Output of a DFT surrogate for real and hypothetical materials

[ML-r²SCAN+rVV10] Te2Se2O3 (space group No. 2): estimated band gap = 1.16 eV
[ML-r²SCAN+rVV10] La35SnAs28Ir7 (space group No. 87): estimated band gap = 0.00 eV
[ML-DFT (r2SCAN)] Nb2Pd2Pt (space group No. 71): estimated band gap = 0.00 eV
[ML-r²SCAN+rVV10] RbCuTeS3 (space group No. 14): estimated band gap = 1.38 eV
[ML-DFT (r2SCAN)] Tl2ZnGa2O5 (space group No. 1): estimated band gap = 2.56 eV
[ML-r²SCAN+rVV10] Cs2PtIr2Te6 (space group No. 162): estimated band gap = 0.65 eV
[ML-r²SCAN+rVV10] C12H14FeN2O2S2 (space group P-1): estimated band gap = 1.43 eV
[ML-DFT (r2SCAN)] Y3Au4Ga (space group No. 123): estimated band gap = 0.00 eV
[ML-DFT (r2SCAN)] La2Al4O9 (space group No. 185): estimated band gap = 4.38 eV
[ML-DFT (r2SCAN)] HfPt5In (space group No. 123): estimated band gap = 0.00 eV
[ML-r²SCAN+rVV10] Sc2GeS5 (space group No. 44): estimated band gap = 1.46 eV
[ML-DFT (r2SCAN)] AcAlBN3 (space group No. 148): estimated band gap = 2.78 eV
[ML-DFT (r2SCAN)] PbBi2Nb2O9 (space group No. 141): estimated band gap = 2.04 eV
[ML-r²SCAN+U] Sr2Si4Ni5P2O20 (space group No. 15): estimated band gap = 3.80 eV
[ML-DFT (r2SCAN)] V2CrRe (space group No. 225): estimated band gap = 0.00 eV
[ML-r²SCAN+rVV10] In2SnTa2O6 (space group No. 63): estimated band gap = 0.00 eV
[ML-DFT (r2SCAN)] Ti3TaMo2B2N4 (space group Amm2): estimated band gap = 0.00 eV
[ML-DFT (r2SCAN)] Ag3Au2Zn9 (space group No. 12): estimated band gap = 0.00 eV
[ML-DFT-PBEsol] TaTe (space group No. 187): estimated band gap = 0.00 eV
[ML-DFT (r2SCAN)] ZnMnAlS4 (space group No. 74): estimated band gap = 0.00 eV
[ML-DFT (r2SCAN)] RbBe2B2O4(BO3) (space group No. 31): estimated band gap = 5.92 eV
[ML-DFT (r2SCAN)] Ti3MoNi (space group No. 160): estimated band gap = 0.00 eV
[ML-DFT (r2SCAN)] MgZr2CN2 (space group No. 164): estimated band gap = 0.00 eV
[ML-DFT (r2SCAN)] ScTiTa2C4 (space group No. 10): estimated band gap = 0.00 eV